Rough figures, taken from calculations and perturbed at random

formula	symmetry	case	functional	remark	result
ordered Hf0.5Zr0.5O2	Pc	substitutional W impurity at the Hf site (W_Hf), modeled as an ordered alloy	approximate HSE06	some electrons of W_Hf(-4) may be the host's own; some electrons of W_Hf(-6) may be the host's own; W_Hf(-6) may not be converged; the host may rearrange around W_Hf(-6)	transition level above valence band (-4/-6) 5.34 eV
zinc-blende CdTe	F-43m	Br on Te's site next to a vacancy of Cd	approximate HSE06	-	binding energy (positive if they attract) (Br_Te(+1) + v_Cd(0) → Br_Te–v_Cd(+1)) 0.53 eV
ZnS	F-43m	Ni migration by the vacancy mechanism, zinc-blende, on Zn's site, paired with a vacancy of Zn, charge -2, unpaired electrons: 2	approximate r2SCAN	-	migration barrier (in all three dimensions) 0.66 eV
monoclinic hafnia	-	S–Si defect pair (S_O–Si_Hf)	approximate HSE06	the host may rearrange around S_O–Si_Hf(+8); S_O–Si_Hf(+8) may not be converged; S_O(+8) may not be converged; a level of S_O–Si_Hf may be missing	binding energy (positive if they attract) (S_O(+8) + Si_Hf(0) → S_O–Si_Hf(+8)) 3.51 eV
cubic Sc2O3	Ia-3	N on O's site next to N on O's site	approximate HSE06	-	binding energy (positive if they attract) (between neutral defects) 1.44 eV
cubic diamond (carbon)	-	P–vacancy defect pair (P_C–V_C)	approximate HSE06	-	binding energy (positive if they attract) (P_C(+1) + v_C(-1) → P_C–v_C(0)) 5.45 eV
alpha-aluminum oxide	-	Ge–La defect pair (Ge_Al–La_Al)	approximate HSE06	-	binding energy (positive if they attract) (between neutral defects) -0.05 eV
aluminum arsenide	-	migration of the Mg interstitial, 2+ charge state	approximate HSE06	-	migration barrier (in all three dimensions) 0.95 eV
4H-SiC	P63mc	Si on C's site next to interstitial C	approximate HSE06	Si_C–C_i(+4) has rearranged away from the named sites; Si_C–C_i(+4) may not be converged; Si_C–C_i(+2) has rearranged away from the named sites	transition level above valence band (+4/+2) 1.26 eV
anatase titania	I4_1/amd	Nb–vacancy defect pair (Nb_Ti–V_Ti)	approximate HSE06	the host may rearrange around Nb_Ti–v_Ti(+2); the host may rearrange around v_Ti(0)	binding energy (positive if they attract) (Nb_Ti(+1) + v_Ti(0) + h⁺ → Nb_Ti–v_Ti(+2)) 0.49 eV
silicon	-	Au–Te defect pair (Au_Si–Te_Si)	approximate HSE06	-	transition level above valence band (+1/0) 0.86 eV
2H-WSe2	P63/mmc	Cl on Se's site next to Cl on Se's site	approximate HSE06	-	transition level below conduction band (0/-1) 0.31 eV
zinc(II) selenide	-	migration of the Li interstitial, 1+ charge state	approximate r2SCAN	-	migration barrier (in all three dimensions) 0.25 eV
zircon-type ZrSiO4	I4_1/amd	migration of the As interstitial, 1- charge state	approximate r2SCAN	-	migration barrier (along [0 0 1]) 0.87 eV
zinc-blende SiGe	F-43m	B on Ge's site next to Sn on Ge's site, an ordered alloy	approximate HSE06	B_Ge–Sn_Ge(-1) can rearrange into a lower defect; Sn_Ge(0) can rearrange into a lower defect	binding energy (positive if they attract) (Fermi level at the conduction band's bottom) 0.33 eV
α-quartz germania	P3_121	migration of the Al interstitial, 3+ charge state	approximate r2SCAN	-	migration barrier (along [0 0 1]) 0.28 eV